# ML estimates for known or invented materials (not first-principles results)

ML-r²SCAN run on rhombohedral Ag3C2N4O6 (R3m) finished: high-frequency dielectric constant ε_∞ (r2SCAN) = 3.9
ML-r²SCAN run on rhombohedral MgMn3Pb4F24 (R-3) finished: high-frequency dielectric constant ε_∞ (r2SCAN) = 2.9
ML-HSE06 run on monoclinic TlC4N5 (P21/c) finished: electronic contribution to the dielectric constant = 3.1
ML-HSE06 run on orthorhombic Ca5Mg2W2O14 (Pmmm) finished: electronic contribution to the dielectric constant = 4.1
ML-HSE06 run on orthorhombic Na5PS4Cl2 (Amm2) finished: electronic contribution to the dielectric constant = 3.1
ML-HSE06 run on VSn2Ge3O12 (Fddd) finished: electronic contribution to the dielectric constant = 4.1
ML-r²SCAN run on Mg2LaTaN4 (Pmn21) finished: electronic contribution to the dielectric constant = 5.4
ML-r²SCAN run on rhombohedral Al3VO7 (R3) finished: electronic contribution to the dielectric constant = 3.7
ML-r²SCAN and r²SCAN+rVV10 run on rhombohedral Mg2Sn3Te2Se3 (R3m) finished: electronic contribution to the dielectric constant = 14
ML-HSE06 run on rhombohedral MgCdO2 (R-3m) finished: electronic contribution to the dielectric constant = 4.0
ML-r²SCAN+U and HSE06 run on BiOsO4 (Cmcm) finished: electronic contribution to the dielectric constant = 9
ML-r²SCANh run on Mg2Sn2As3P (P-1) finished: electronic contribution to the dielectric constant = 9